Estimates for ideal, clean interfaces

Crystal & Theory & Work of separation (WoS) [J m⁻²] \\
\hline
P63/mmc Zr(0001)/P6/mmm TaB2(10-11) interface & ML-predicted r2SCAN+rVV10 & 4.3 \\
Fd-3m HfMo2(110)/I4/mmm TaNi2(001) interface & ML-predicted r2SCAN+rVV10 & 4.7 \\
P4/mbm Mo3B2(100) on I4/mcm Zr2Ni(101) & ML-predicted r2SCAN+rVV10 & 4.8 \\
Pm-3m VTc(110) on I-43m Pd16S7(110) & ML-predicted r2SCAN+rVV10 & 4 \\